Predictions of a model fitted to DFT for known or invented materials.

With ML-r2SCAN, we obtain for Tl9CeTe6 in I4/m (at 300 K) a heat-capacity-weighted anharmonic linewidth (% of frequency) of 6.28.

Calculations on Na3HoNpPbF12 in P-43m (at 300 K) with ML-r2SCAN yield a heat-capacity-weighted anharmonic linewidth (% of frequency) of 7.83.